Learned estimates of DFT results

[ML-HSE06] sodium tetrachlorogallate (Pnma): optical reflectivity at photon energies below Eg = 0.0519
[ML-r²SCAN] Co3PdSb4 (P63/mmc): longitudinal speed of sound = 4.73 km/s
[ML-r²SCAN] BaSrSi5Sn5Rh (C2/m): reflectivity for light of wavelength 633 nm = 55.3 %
[ML-r²SCAN+rVV10] Ba3Zn2As4 (C2/m): speed of sound (transverse waves) = 2.27 km/s
[ML-r²SCAN] HfTa3Bi4 (Pm-3m): vibrational free energy at 298 K = -61 meV/atom
[ML-r²SCAN+U] SnVO2 (P1): elastic tensor component C33 = 214 GPa
[ML-r²SCAN+rVV10] BiAgAs2Se6 (R-3), for T = 300 K: median lifetime of the phonons responsible for heat conduction = 5.7 ps
[ML-r²SCAN] FrS2AtO8 (P4mm), for T = 300 K: κL at 100 nm grain size = 0.71 W m⁻¹ K⁻¹
[ML-r²SCAN+U] MgSn(BiO3)2 (R-3), at 300 K: heat-capacity-weighted mean anharmonic linewidth relative to frequency (%) = 5.16
[ML-r²SCAN+rVV10] Ba2VAs2Pt (P21/m): total solar absorptance of an opaque surface = 62.9 %
[ML-r²SCAN] Rb3IO5 (Cmcm): bulk-to-shear modulus ratio = 1.96
[ML-r²SCAN+rVV10] NiSi(001) on MoSi2(001): shortest interfacial contact distance = 2.24 Å